Machine-learning estimates, not calculations

Task: estimate the ML-estimated hybrid DFT (HSE06) result for Au_i diffusion in silicon in Fd-3m, cubic (diamond-cubic, q=-1).
Answer: migration barrier 0.64 eV

Q: What does ML-estimated hybrid DFT (HSE06) give for a vacancy of O next to interstitial N in HfO2 in Pca21?
A: The binding energy (positive if they attract) (between neutral defects) is 2.85 eV.